Neural-network predictions for real and hypothetical materials (not simulated directly)

Task: estimate the ML-HSE06 result for AlAsO3 (aluminum arsenite) (space group Cm).
Answer: predicted band gap 5.0 eV

Q: What does ML-r2SCAN give for Ba3ScBr4 (210) (space group Pm-3m)?
A: The surface energy is 0.3 J/m².

Q: What does ML-r2SCAN give for YRhCl6 (space group C2/c)?
A: The bulk modulus is 13 GPa.

Q: What does ML-HSEsol give for SrMg7Hg8Pb16Se32 (space group P-42m)?
A: The predicted band gap is 1.1 eV.

Q: What does ML-HSE06 on a learned potential's paths give for migration of the Hf vacancy in InAlHfO5 (space group P-1) (ion charge: 2, path: the easiest)?
A: The migration barrier is 2.9 eV.

Q: What does ML-r2SCAN give for Ca8Y2Hf2Fe2Pd5Pt2 (space group F-43m)?
A: The plasma frequency is 2.0 eV.

Task: estimate the ML-PBEsol + SOC result for Zr2Pd (space group I4/mcm).
Answer: phonon-limited resistivity at 300 K 115 μΩ cm

Task: estimate the ML-r²SCAN with HSE06 band edges result for the ScNi2/AlGaN2 (10-10) interface (remark: this method failed a lab check).
Answer: electron barrier 2.0 eV

Task: estimate the ML model of a dielectric-dependent hybrid + SOC result for a LaSc0.75Y0.25O3/PbSnO3 heterostructure, strained to Y0.5Bi0.5ScO3 (001) (remark: this method failed a lab check).
Answer: electron barrier from the first layer into the second -2.7 eV

Task: estimate the ML-r2SCAN result for Ca3La2Ru2 (010) (space group C2/m).
Answer: surface energy 0.7 J/m²

Task: estimate the ML-r²SCAN+rVV10 result for cubic ThN (111) on orthorhombic Pd3B (110) (remark: this method failed a lab check).
Answer: work of separation 4.0 J/m²

Q: What does ML-r²SCAN+rVV10 give for monolayer SnSe on Fe(110)?
A: The unrelaxed work of separation is 3.1 J/m².

Task: estimate the ML-r²SCAN with HSE06 band edges result for interstitial Li in Li3BSe3 (space group Pnma) (in the growth that favours it most) (remark: further charges may be stable).
Answer: formation energy with Fermi level in mid gap 1.0 eV

Q: What does ML-r²SCAN+rVV10 give for C12F8Cl2CoN4S2 (space group P-1)?
A: The hole mass is 11 m_e.

Q: What does ML-r²SCAN+rVV10 give for K2LaNpTe4 (space group P2/m)?
A: The electron effective mass is 0.6 electron masses.

Task: estimate the ML-HSE06 result for C15H12CsF3N4O3S (space group P-1).
Answer: predicted band gap 4.2 eV

Task: estimate the ML-r2SCAN result for HfGeO4 (hafnium germanate) (space group P1) (at T = 300 K).
Answer: isotopically pure lattice thermal conductivity 7 W/(m K)

Q: What does ML-r2SCAN give for CaYScTiO6 (space group Pc) (temperature: 300)?
A: The mean lattice thermal conductivity with one isotope of each element at 300 K by the Boltzmann equation in r2SCAN is 3 W/(m K).

Task: estimate the ML-HSE06 result for CuTlSe2F (space group P4/nmm).
Answer: predicted band gap 0.0 eV

Task: estimate the ML-r²SCAN+rVV10 result for double-layer SnAsSe3 (remark: this method failed a lab check).
Answer: work of separation 0.32 J/m²

Q: What does ML-r2SCAN give for Y2AuGaO5 (space group P-1)?
A: The hole mass is 1.4 m_e.

Q: What does ML-r²SCAN+rVV10 with HSE06 band edges give for CaO (110) with a Tl (0001) overlayer?
A: The electron barrier is 2.0 eV.

Task: estimate the ML-r²SCAN+rVV10 with HSE06 band edges result for La2SiO5 (100) with a Rh (001) overlayer.
Answer: electron barrier 3.1 eV

Q: What does ML-r²SCAN+rVV10 with HSE06 band edges give for trigonal Pr2O2Se (01-11) on rhombohedral NdAlO3 (10-14) (remark: 4f levels left out)?
A: The valence offset (film less substrate) is 2.2 eV.

Q: What does ML-r²SCAN+rVV10 with HSE06 band edges give for B3 AlSb (100) covered by hexagonal ScB2 (11-20) (remark: this method failed a lab check)?
A: The electron barrier is 1.0 eV.

Q: What does ML-r2SCAN give for Ga3Cu15Pd4Au8 (110) (space group Im-3m)?
A: The work function is 4.8 eV.

Task: estimate the ML-r2SCAN result for yttrium dissolved at low concentration in Ni (nickel).
Answer: heat of solution from its element 0.7 eV

Q: What does ML-r2SCAN give for the interface between Nb3Mo and a-SiO2 (remark: a learned potential made the glass)?
A: The unrelaxed work of separation is 2.2 J/m².

Q: What does ML-r²SCAN+rVV10 give for Np4BiAs3S16 (space group P3m1)?
A: The electron effective mass is 9 electron masses.

Q: What does ML-r²SCAN with HSE06 band edges give for a substitutional Li impurity at the Zn site (LiZn) in ZnS (zinc sulfide) (space group F-43m) (in the growth limit that most favours this defect) (remark: further charges may be stable)?
A: The formation energy with Fermi level in mid gap is -0.2 eV.

Q: What does ML-r²SCAN with HSE06 band edges give for a substitutional Se impurity at the P site (SeP) in Si3BP5 (space group P2_1) (remark: further charges may be stable)?
A: The transition level above valence band (+1/0) is 1.2 eV.

Q: What does ML-r²SCAN+rVV10 give for TiAl-terminated Ti3AlN (001) with a TiN (001) overlayer (remark: this method failed a lab check)?
A: The work of separation is 2.2 J/m².